Estimated by a model fitted to DFT

surrogate HSE gives P on Hf's site next to Zr on Hf's site in monoclinic HfO2 [P21/c] (remark: shallow levels aren't counted) an ε(-1/+1) − Ev of 4.04 eV.